Estimates, from a fitted model

Table. ML-estimated band gap [electron volts].
Tl0.1K0.4SiPb1.75S4 is 2.20
InBiSCl4 (I-4) is 2.80
Lu1.99Gd0.01Se3 is 2.31
PrH66 is 11.48
Ca3Ba2(ClO2)2 (I4/mmm) is 5.58
PrCoBi4O9 is 2.00
Ge0.85Sn0.15Se is 1.04
Fe1.82Cu0.18S2.7 is 0.20
Y3CuGeSe7 is 1.87
Nd3In(SO)3 is 2.36
K2Nb2As2S11 is 1.93
Al2Te2S7 is 2.05
NaNb2SnS10 is 1.66
double perovskite Cs2LiGdCl6 is 6.23
Gd2.5Al1.5S6 is 2.92
Ca2CeAsO6 is 3.07
CSeClOF5 is 5.17
Ca2ZnP2 (Cmc21) is 1.89
Cu2Sn0.1Si0.9S3 is 2.14
Gd3WO6Br0.6Cl2.4 (P63/m) is 3.66
Ag6AsS5Br is 1.39
Li2BaTa2O7 is 3.82
Cs4Al4Si19 is 1.23
Sc2Ga8S15 is 2.82
HgSnSe3 is 1.51
Hg3NCl3 is 2.61
Ca2MoNiO6 is 1.96
DyGa3S6 is 2.77
Ca2EuVO6 (P21/c) is 2.75
Ag2Sb4O11 is 2.40
Mo2Se3O12 is 3.12
Ag3SBr0.54I0.46 is 1.03